Estimates, from a fitted model

For each compound: ML-estimated formation enthalpy [eV/atom]; ML-estimated linear thermal expansion coefficient [10⁻⁶ K⁻¹]
Nb2W2O11: -2.47, 4.0
Ca<sub>3</sub>Mn<sub>2</sub>W<sub>3</sub>O<sub>16</sub>: -2.53, 9.9
CsRb<sub>2</sub>CaH<sub>5</sub>: -0.38, 24.5
Ge<sub>3</sub>Mg: -0.05, 15.2
CuSi2: 0.00, 10.8
CGe<sub>2</sub>: 0.23, 5.6
Na<sub>8</sub>PdC<sub>2</sub>: 0.09, 33.0
AgCeTe<sub>2</sub>: -1.15, 14.5
Mn<sub>6</sub>Nb<sub>2</sub>Au<sub>3</sub>I<sub>31</sub>: -0.49, 26.1
AlOF (aluminium oxyfluoride): -3.73, 7.5
Ag5BiS4: -0.17, 20.2
CuIr: 0.07, 9.9
Gd<sub>2</sub>HgO<sub>4</sub>: -2.88, 9.2
AgPd<sub>2</sub> [No. 205]: -0.05, 13.0
Yb<sub>2</sub>TeO<sub>2</sub>: -2.93, 14.9
AlCd<sub>5</sub>: 0.01, 26.5